# Estimates from a network trained on simulations for possibly hypothetical materials

NaPrTe₂ [Fd3̄m], iridium atom occupying a sodium lattice site by ML-r²SCAN+rVV10 with HSE06 band edges (remark: further charges may be stable; 4f levels left out) → E(+/0) - E_VBM 0.8 eV
CuCrGeS₄ [Imma], chromium self-interstitial by ML-HSE06 hybrid DFT (remark: further charges may be stable) → E(+/0) - E_VBM 1.0 eV
Ag₄Sn₂Te₂Se₃S [Cm], tin on the silver site by ML-r²SCAN+rVV10 with HSE06 band edges (remark: further charges may be stable) → E(+/0) - E_VBM 0.7 eV
CaMgS2 [Pmma], interstitial S by ML-HSE06 hybrid DFT (remark: further charges may be stable) → E(+/0) - E_VBM 0.4 eV
Lu2Ti4O11 [C2/c], Mg on Lu's site by ML-r²SCAN with HSE06 band edges (remark: further charges may be stable) → E(+/0) - E_VBM 0.9 eV
RbFeSeS [C2/m], sulfur monovacancy by ML-r²SCAN with HSE06 band edges (remark: further charges may be stable) → E(+/0) - E_VBM 0.9 eV
GeSeTe [P2₁/c], selenium self-interstitial by ML-r²SCAN+rVV10 with HSE06 band edges (remark: further charges may be stable) → E(+/0) - E_VBM 0.2 eV
NaMg2InS4 [I-42m], Ni on Mg's site by ML-r²SCAN with HSE06 band edges (remark: further charges may be stable) → E(+/0) - E_VBM 0.8 eV